Machine-learning estimates for known or invented materials (not first-principles results)

ML-HSE06 + spin-orbit coupling predicts that the Al0.0625Ga0.9375As0.8125Sb0.1875/ZnSe heterojunction, (110) orientation, at the in-plane lattice constant of In0.232Ga0.768As (remark: this method failed a lab check) has a band offset VBM(Al0.0625Ga0.9375As0.8125Sb0.1875) − VBM(ZnSe) of 1.13 eV.
ML-r2SCAN with HSE06 band edges gives the SiGe(110)/Ti3Ga interface (remark: this method failed a lab check) an electron Schottky barrier of 0.52 eV.
ML-r2SCAN+rVV10 gives YAgBaS3 (space group P21/m) an effective mass of holes of 1.01 mₑ.
ML-r2SCAN+rVV10 predicts that Sc4SnGeS2 (space group P2/m) has a plasma frequency ωp of 3.01 eV.
ML-r2SCAN+rVV10 gives the (100) surface of GaTeI (space group P21/c) a γ_surf of 0.12 J/m².
ML-r2SCAN+rVV10 with HSE06 band edges predicts that Fe on Sb's site in KSb (space group P21/c) (remark: further charges may be stable) has an ε(+1/0) − Ev of 0.22 eV.
ML-r2SCAN with HSE06's shift gives a-La0.91Lu0.09O1.21N0.2 (remark: a learned potential made the glass; this method failed a lab check) a predicted optical gap E_opt from Tauc extrapolation of 3.16 eV.
ML-DFT-r2SCAN predicts that the CdHg2SeS2 (201) surface (space group Cm) has a γ_surf of 0.27 J/m².
ML-r2SCAN+rVV10 gives the GaCdNaGeAs2 (010) surface (space group Pnma) (from the bulk band edges) a VBM depth below vacuum of 3.83 eV.
ML-r2SCAN+rVV10 gives Va_Te^{0} in SnGa4Te7 (space group Pmn21) (Te-rich) a ΔEf of 1.50 eV.
ML-DFT-HSE06 gives InBa2O3Br (space group P4/nmm) an ε_inf of 3.78.
ML-r2SCAN on a learned potential's paths predicts that N migration by the vacancy mechanism in Zn5N3 (space group P-31m) (path: the easiest) has a barrier height for migration of 1.30 eV.